ML estimates for materials that may not exist (not calculations).

crystal & space group & case & method & remark & result \\
\hline
FeCrO$_{4}$ & Imma & - & ML-r2SCAN+rVV10 & - & E$_{f}$ -1.75 eV per atom \\
Cr$_{2}$Ti$_{2}$O$_{7}$ & P$\bar{1}$ & 300 K & ML-r2SCAN+U & - & isotope-pure lattice thermal conductivity (LTC) 12.1 W/m·K \\
Be$_{4}$ZnSiS$_{7}$ & Pc & - & ML-r2SCAN meta-GGA & - & electron effective mass 0.62 mₑ \\
PCI & P4/mmm & - & ML-r2SCAN meta-GGA & - & bulk modulus K 27.9 GPa \\
Ti$_{16}$Mo$_{15}$Ru & Immm & neutral molybdenum vacancy, molybdenum-rich environment & ML-r2SCAN meta-GGA & - & energy of formation 2.25 eV \\
melt-quenched amorphous 37.9Ta$_{2}$O$_{5}$–33.1BaO–29ZrO$_{2}$ (mol%) & - & - & ML-r2SCAN+rVV10 & a learned potential made the glass & E-modulus 78 GPa \\
MnNiP & P-62m & (10-12) surface & ML-r2SCAN meta-GGA & - & E$_{vac}$ − E$_{F}$ 4.34 eV \\
Zr$_{7}$NbNi$_{8}$BAs$_{7}$ & Pmc2$_{1}$ & - & ML-r2SCAN meta-GGA & - & estimated band gap 0.00 eV \\